# Machine-learning estimates for possibly hypothetical materials (not first-principles results)

Task: estimate the ML-r2SCAN with HSE06 band edges result for an Ag3In contact to Si(111), with As segregated at the interface (remark: this method failed a lab check).
Answer: electron barrier height 0.54 eV

Task: estimate the ML-r2SCAN+rVV10, from the Fermi surface result for CaIn3O4 [P-43m].
Answer: average plasma frequency 2.79 eV

Task: estimate the ML-r2SCAN with HSE06 band edges result for a Ni3Ge contact to AlAs(001) (remark: this method failed a lab check).
Answer: electron barrier height 0.89 eV

Task: estimate the ML-r²SCAN result for a RhBi contact to AlN(10-10).
Answer: interfacial energy 2.36 J m-2

Task: estimate the ML-r²SCAN result for CaGe4Ir4Na (001) [P4/mmm].
Answer: work function Φ 2.46 eV

Q: What does ML-r2SCAN+rVV10 with HSE06 band edges give for ferroelectric orthorhombic ZrO2(100)/rhombohedral IrF3(10-14), fit 2?
A: The valence band step from IrF3 to ZrO2 is -1.74 eV.

Q: What does ML-HSE give for AlBr3 (211) [Cmce] (from the bulk band edges)?
A: The ionization potential is 8.03 eV.

Task: estimate the ML-r²SCAN result for the amorphous SiO2/HfO2 interface modified by an oxide layer of 75 at.% Ac and 25 at.% Nb on a cation basis (remark: a learned potential made the glass; this method failed a lab check; the HfO2 is largely crystalline).
Answer: gate threshold voltage shift -0.502 V